formula; space group; system; functional; formation energy E_f [eV]
orthorhombic BaO4PbTi; P212121, no. 19; neutral oxygen monovacancy (V_O), oxygen-rich environment; ML-r²SCAN; 5.07
orthorhombic La8Nb2Sb2Se7Te2; Cmcm, no. 63; neutral selenium monovacancy (V_Se), selenium-rich environment; ML-r2SCAN+rVV10; 4.75
SrHfN; Pnma; neutral Sr vacancy, Sr-rich; ML-r²SCAN; 1.75
orthorhombic BeLaO4Y; Pnma, no. 62; neutral oxygen monovacancy (V_O), oxygen-rich environment; ML-r²SCAN; 6.76
orthorhombic AsO10Rh4; Pmm2, no. 25; neutral rhodium monovacancy (V_Rh), rhodium-rich environment; ML-r²SCAN; 4.30
triclinic K4O4Pb; P-1, no. 2; neutral potassium monovacancy (V_K), potassium-rich environment; ML-r²SCAN; 3.77
tetragonal CMg2Rh2Y; I4/mmm, no. 139; neutral rhodium monovacancy (V_Rh), rhodium-rich environment; ML-r²SCAN; 2.07
Rb7CuSi9Ni2Pd7; P-62m; neutral Pd vacancy, Pd-rich; ML-r²SCAN; 1.83
cubic gallium monoarsenide; F-43m, no. 216; neutral gallium monovacancy (V_Ga), gallium-rich environment; ML-r2SCAN+rVV10; 3.65
orthorhombic Ir2RuY; Cmcm, no. 63; neutral iridium monovacancy (V_Ir), iridium-rich environment; ML-r²SCAN; 1.68
hexagonal BaSiZn; P63/mmc, no. 194; neutral silicon monovacancy (V_Si), silicon-rich environment; ML-r²SCAN; 1.95
monoclinic sodium monogermanide; P21/c, no. 14; neutral germanium monovacancy (V_Ge), germanium-rich environment; ML-r²SCAN; 1.26
orthorhombic Al9Ir3La2; Cmcm, no. 63; neutral iridium monovacancy (V_Ir), iridium-rich environment; ML-r²SCAN; 4.06
tetragonal AsFeMn; P4/nmm, no. 129; neutral arsenic monovacancy (V_As), arsenic-rich environment; ML-r²SCAN; 2.47
tetragonal ordered Hf0.5Ti0.5N; I41/amd, no. 141; neutral hafnium monovacancy (V_Hf), hafnium-rich environment; ML-r²SCAN; 2.49
rhombohedral PrS2Tl; R-3m, no. 166; neutral sulfur monovacancy (V_S), sulfur-rich environment; ML-r²SCAN; 4.34
orthorhombic Cd3Cs2Te4; Ibam, no. 72; neutral tellurium monovacancy (V_Te), tellurium-rich environment; ML-r2SCAN+rVV10; 2.38
monoclinic C7H8BrNO2S; P21/c, no. 14; neutral oxygen monovacancy (V_O), oxygen-rich environment; ML-r2SCAN+rVV10; 1.89
orthorhombic Al4O12Si3; Pnma, no. 62; neutral oxygen monovacancy (V_O), oxygen-rich environment; ML-r²SCAN; 5.91
FeZn2Ga; I4/mmm; neutral Zn vacancy, Zn-rich; ML-r²SCAN; 0.39
monoclinic O4PdTe3Zn2; P21, no. 4; neutral oxygen monovacancy (V_O), oxygen-rich environment; ML-r²SCAN; 2.77
Chevrel-phase Mo6S8Sr; -; neutral sulfur monovacancy (V_S), sulfur-rich environment; ML-r²SCAN; 3.05
Ca2InErO6; I4/mmm; neutral O vacancy, O-rich; ML-r²SCAN; 0.35
tetragonal GaH2La2; I4/mmm, no. 139; neutral lanthanum monovacancy (V_La), lanthanum-rich environment; ML-r²SCAN; 2.92